Machine-learning estimates, not calculations

PbF2(110) on a cubic CuI(110) substrate
functional: estimated r2SCAN+rVV10
W_sep: 0.42 J/m^2